Within ML-DFT (r2SCAN), TiRh3In2 in P4/mmm is found to have a ΔE_f of -0.64 eV/atom.